Machine-learning estimates, not calculations

Q: What does surrogate HSE06 give for a P_Hf substitution paired with Ta replacing a Hf atom in Hf0.5Zr0.5O2 in hafnia's polar orthorhombic form, with Hf and Zr in alternate (001) planes?
A: The binding energy of the neutral pair is 1.02 eV.

Q: What does estimated HSE06 give for the Zr_B substitutional defect and the Be-on-B substitution side by side in h-BN?
A: The binding energy (positive if they attract) (Be_B(-1) + Zr_B(-1) → Be_B–Zr_B(-2)) is -0.28 eV.

Q: What does ML-predicted HSE06 give for N on O's site next to Si on Sn's site in rutile SnO2 (space group P42/mnm)?
A: The binding energy with pair and constituents neutral is 0.12 eV.

Q: What does ML-estimated HSE06 give for the Mg_In-Fe_i complex in bixbyite In2O3 (space group Ia-3)?
A: The complex binding energy with E_F at mid-gap is 1.5 eV.

Q: What does surrogate HSE06 give for a nearest-neighbor pair of a Fe_i interstitial and Mg at a Si site in 4H-SiC (space group P63mc)?
A: The charge-neutral pair binding energy is 3.5 eV.

Task: estimate the ML-predicted HSE06 result for substitutional Cl on the C sublattice paired with a Cu interstitial in C (space group Fd-3m).
Answer: binding energy (positive if they attract) (Fermi level at the valence band's top) -2.3 eV

Q: What does ML-predicted HSE06 give for the B_Sn-V_O pair in romarchite (SnO)?
A: The binding energy (positive if they attract) (Fermi level at mid-gap) is 0.81 eV.

Q: What does ML-HSE06 give for an extra Co atom between lattice sites paired with substitutional As on the Si site at nearest-neighbour distance in c-Si?
A: The binding energy associated with As_Si(+1) + Co_i(+1) → As_Si–Co_i(+2) is -0.51 eV.

Q: What does estimated HSE06 give for carbon replacing an oxygen atom paired with a vacancy on the aluminum site in θ-Al2O3 (space group C2/m)?
A: The energy lowering upon pairing, C_O(+2) + v_Al(-1) → C_O–v_Al(+1) is 6.39 eV.

Q: What does ML-estimated HSE06 give for an indium atom occupying a silicon site paired with phosphorus substituting for nitrogen in β-Si3N4?
A: The binding energy (positive if they attract) (In_Si(-1) + P_N(+1) → In_Si–P_N(0)) is 1.04 eV.

Q: What does ML-estimated HSE06 give for the first-neighbour pair formed by the Zr_In substitutional defect and one K atom in place of a host In atom in zinc-blende InP?
A: The binding energy (positive if they attract) (Fermi level at the valence band's top) is 0.2 eV.

Q: What does ML-predicted HSE06 give for Se on O's site next to a vacancy of Zr in monoclinic ZrO2 (space group P21/c)?
A: The binding energy of the complex formed via Se_O(0) + v_Zr(-2) → Se_O–v_Zr(-2) is 3.83 eV.